A fitted model's guesses for materials that may not exist

formula	symmetry	functional	v_F,rms [×10⁵ m/s]
Mn2VO6	P321, trigonal	ML-r2SCAN	1.41
Bi2ScS4	C2/m, monoclinic	ML-r2SCAN	3.63
Ni9CuGa2	P4/mmm, tetragonal	ML-r2SCAN	3.37
Sr3ScAg3Ir4	R-3	ML-r2SCAN	2.87
RhMn4S8	P6_3/mmc, hexagonal	ML-r2SCAN	2.22
V3Ir2Pt2	Cmmm	ML-r2SCAN	3.78
CoNiPd4	Cmmm, orthorhombic	ML-r2SCAN	4.91
Zn8Co3Pd3	R3m, rhombohedral	ML-r2SCAN	5.63